Estimated by a model fitted to DFT

Calculations on Cu on Ga's site next to S on O's site in monoclinic Ga2O3 with estimated HSE06 yield a binding energy (attraction positive) for Cu_Ga(0) + S_O(+4) → Cu_Ga–S_O(+4) of 3.2 eV.
With ML-HSE06, we obtain for As on C's site next to Sc on C's site in cubic diamond (C) (remark: shallow levels aren't counted) a ε(+1/0) referenced to the valence band edge of 1.69 eV.
Calculations on a complex of a Sc_Si substitution and Te at a C site in 4H-SiC with estimated HSE06 (remark: shallow levels aren't counted) yield a +2/+1 level relative to the VBM of 0.05 eV.
Calculations on a complex of Ti at a site normally held by W and O occupying one S site at nearest-neighbour separation in 2H-WS2 (space group P63/mmc) with estimated HSE06 yield a Fermi-level-dependent binding energy at the valence band's top of 0.41 eV.